Surrogate-model predictions

With ML-predicted r2SCAN+rVV10, we obtain for a film of LuPd(111) (Pm-3m) on TmIn3(111) (Pm-3m) a W_sep of 2.3 J/m^2.

Calculations on a film of MoC(11-20) (P-6m2) on K3As(0001) (P6_3/mmc) with ML-predicted r2SCAN+rVV10 (remark: this method failed a lab check: work of separation) yield a W_sep of 1.3 J/m^2.